crystal	space group	system	method	remark	result
Ni₄Ti₃Sb₄	P4₂/mmc	-	ML-HSE	-	predicted band gap Eg 0.41 eV
Zr(0001) deposited on ZnO(101̄0) (wurtzite structure)	-	-	ML-r2SCAN+rVV10 with HSE06 band edges	-	electron barrier height -0.25 eV
film of cubic SrF₂(111) on hexagonal InN(101̄0)	-	-	ML-r2SCAN+rVV10	this method failed a lab check	work of separation 0.76 J/m²
RuMgLa₂	Cmcm	(101) face	ML-r²SCAN	-	vacuum work function 2.88 eV
CaZrO3	P-1	Zr vacancy	ML-r2SCAN with HSE06 band edges	further charges may be stable	charge-state transition level (+/0) referenced to the VBM 1.25 eV
ZnAu₂Ca₂	Immm	(112) face	ML-r²SCAN	-	vacuum work function 3.18 eV
NiPbP₂O₇	P1̄	-	ML-r2SCAN+U	without LO-TO splitting	highest phonon wavenumber at q = 0 (without LO–TO splitting) 1185 cm-1
non-crystalline Ta₀.₆₂Hf₀.₂₁Al₀.₁₇O₂.₂₂₅	-	-	ML-r2SCAN with HSE06's shift	a learned potential made the glass; this method failed a lab check	predicted Tauc-plot optical bandgap 4.81 eV